crystal, symmetry, case, functional, remark, result
β-(Al₀.₇₅In₀.₂₅)₂O₃–β-(Al₀.₂₅Ga₀.₇₅)₂O₃ heterointerface grown on β-Al₁.₂₅In₀.₅Ga₀.₂₅O₃(001), -, -, an ML model of a dielectric-dependent hybrid with spin–orbit coupling, this method failed a lab check, electron barrier from the first layer into the second layer -0.44 eV
YIr₂ on Ga₂AsSb(001), -, -, ML-DFT (r2SCAN), -, interfacial energy 0.39 J/m^2
Cs3ScF6, P4/mnc, Sc on Cs's site, ML-hybrid DFT (HSE06), further charges may be stable, ε(0/+1) − Ev 7.04 eV
lanthanum calcium oxyborate, Cm, Li_Ca defect, ML-r2SCAN with HSE06 band edges, further charges may be stable, ε(-1/0) − Ev 1.41 eV
"amorphous Si-Ba-Ta-O-N (cation ratio Si:Ba:Ta = 49:36:15, N/(N+O) = 0.38)", -, -, ML-DFT (r2SCAN), a learned potential made the glass, DC dielectric constant 11.9
Zr₂InN(0001) contact on La₂O₂Se(0001), -, -, ML-r2SCAN+rVV10 with HSE06 band edges, this method failed a lab check, n-SBH 0.47 eV
Li on AlP(110), -, -, ML-DFT (r2SCAN), -, interfacial energy -1.90 J/m^2
(011̄2) NiRhF₆ surface, R3̄, from the bulk band edges, ML-hybrid DFT (HSE06), -, IP 9.73 eV
bcc chromium, -, Ir at infinite dilution, ML-DFT (r2SCAN), -, enthalpy of solution from the pure element 0.01 eV
Mo(110)/TaNi₃(001) stack, -, -, ML-r2SCAN+rVV10, this method failed a lab check, work of separation 5.21 J/m^2
1L PdSe₂ in contact with Ir(111), -, -, ML-r2SCAN+rVV10, -, ideal work of separation (unrelaxed) 2.70 J/m^2
amorphous Sb25Ge7Te68, -, -, ML-r2SCAN+D3, a learned potential made the glass, estimated bandgap without tail states 0.91 eV